Estimated by a model fitted to DFT

surrogate r2SCAN+rVV10 predicts that Fm-3m Au(111) on C2/c CaGa4O7(20-1) (remark: this method failed a lab check: work of separation) has a work of separation (WoS) of 0.7 J/m2.

surrogate r2SCAN+rVV10 predicts that a Ru(10-10) (P6<sub>3</sub>/mmc)/AlInP<sub>2</sub>(100) (P-4m2) [zincblende (110)] junction (remark: this method failed a lab check: work of separation) has a work of separation (WoS) of 3.2 J/m2.

surrogate r2SCAN+rVV10 gives Tl(0001) on Al2O3(0001) (corundum structure) (remark: this method failed a lab check: a work of adhesion's change between two substrates) an interfacial cleavage energy of 0.6 J/m2.

surrogate r2SCAN+rVV10 gives a Pd(110) (Fm-3m)/Mg<sub>2</sub>Si(110) (Fm-3m) junction (remark: this method failed a lab check: work of separation) a work of separation (WoS) of 3.7 J/m2.

surrogate r2SCAN+rVV10 predicts that a C(0001) (P6<sub>3</sub>/mmc)/TiAl<sub>3</sub>(112) (I4/mmm) junction has a work of separation (WoS) of 0.3 J/m2.

surrogate r2SCAN+rVV10 gives a TiSe<sub>2</sub>(0001) (P-3m1)/TlSbTe<sub>2</sub>(11-20) (R-3m) junction (remark: this method failed a lab check: work of separation) a work of separation (WoS) of 0.3 J/m2.

surrogate r2SCAN+rVV10 predicts that a TiS<sub>3</sub>(10-1) (P2<sub>1</sub>/m)/K<sub>2</sub>Te(110) (Fm-3m) junction has a work of separation (WoS) of 0.4 J/m2.

surrogate r2SCAN+rVV10 gives an YH<sub>2</sub>(111) (Fm-3m)/Tl(0001) (P6<sub>3</sub>/mmc) junction a work of separation (WoS) of 1.1 J/m2.

surrogate r2SCAN+rVV10 predicts that a Ru(0001) (P6<sub>3</sub>/mmc)/TaVO<sub>5</sub>(101) (Pnma) junction (remark: this method failed a lab check: work of separation) has a work of separation (WoS) of 1 J/m2.

surrogate r2SCAN+rVV10 predicts that a Nb<sub>4</sub>AlC<sub>3</sub>(0001) (P6<sub>3</sub>/mmc)/Na(110) (Im-3m) junction has a work of separation (WoS) of 1.4 J/m2.

surrogate r2SCAN+rVV10 predicts that Fm-3m Li2Te(111) on P-3m1 La2O3(0001) has a work of separation (WoS) of 0.7 J/m2.

surrogate r2SCAN+rVV10 predicts that a CdTe(100) (F-43m)/NdOBr(001) (P4/nmm) junction has a work of separation (WoS) of 0.2 J/m2.

surrogate r2SCAN+rVV10 predicts that a LaSeF(0001) (P6<sub>3</sub>/mmc)/Li<sub>3</sub>P(0001) (P6<sub>3</sub>/mmc) junction has a work of separation (WoS) of 1.2 J/m2.

surrogate r2SCAN+rVV10 gives a PrB<sub>6</sub>(111) (Pm-3m)/Li(110) (Im-3m) junction a work of separation (WoS) of 1.6 J/m2.

surrogate r2SCAN+rVV10 gives an Os(10-10) (P6<sub>3</sub>/mmc)/NiSb(10-11) (P6<sub>3</sub>/mmc) junction a work of separation (WoS) of 3.6 J/m2.

surrogate r2SCAN+rVV10 predicts that an IrO<sub>2</sub>(100) (P4<sub>2</sub>/mnm)/MgAu(110) (Pm-3m) junction has a work of separation (WoS) of 3.4 J/m2.